Rough figures, taken from calculations and perturbed at random

polar orthorhombic HfO2, complex of substitutional F on the O sublattice and N in place of one O atom by approximate HSE06 => fixed-charge binding energy for F_O(-1) + N_O(-1) → F_O–N_O(-2) 0.04 eV
monoclinic ZrO2, complex of a C atom occupying an O site and Sr in place of one Zr atom by approximate HSE06 (remark: C_O–Sr_Zr(+4) is lower with its parts further apart; the host may rearrange around C_O–Sr_Zr(+4); C_O–Sr_Zr(+4) may not be converged) => transition level above valence band (+4/+2) 3.03 eV
wurtzite GaN, Mg on Ga's site next to interstitial F by approximate HSE06 (remark: Mg_Ga–F_i can rearrange into a lower defect; F_i can rearrange into a lower defect) => charge-conserving binding energy for Mg_Ga(-1) + F_i(+1) → Mg_Ga–F_i(0) 1.5 eV
α-Al2O3, nearest-neighbor pair of a Ge atom occupying an Al site and C substituting for Al by approximate HSE06 (remark: C_Al–Ge_Al(-2) has rearranged away from the named sites; the host may rearrange around C_Al–Ge_Al(-2); C_Al–Ge_Al(-3) has rearranged away from the named sites; the host may rearrange around C_Al–Ge_Al(-3)) => position of the -2/-3 level above the VBM 6.6 eV